Rough figures, taken from calculations and perturbed at random

According to approximate HSE06, a H interstitial next to an extra, interstitial H atom in rutile TiO2 (remark: sensitive to the host's soft mode) has a charge-conserving binding energy for H_i(0) + H_i(0) → H_i–H_i(0) of -0.35 eV.

According to approximate HSE06, substitutional B on the C site with a single H interstitial as its nearest neighbour in zinc-blende SiC has a position of the +1/0 level above the VBM of 0.3 eV.

At the approximate HSE06 level, a nearest-neighbor pair of an O vacancy and a vacancy on the Al site in theta-Al2O3 (remark: v_Al(-3) may not be converged) shows a binding energy (attraction positive) for v_Al(-3) + v_O(0) → v_Al–v_O(-3) of 0.6 eV.

At the approximate HSE06 level, an extra O atom between lattice sites as a nearest neighbour of the Ge_La substitutional defect in hexagonal La2O3 shows a binding energy associated with Ge_La(+1) + O_i(-2) → Ge_La–O_i(-1) of 1.43 eV.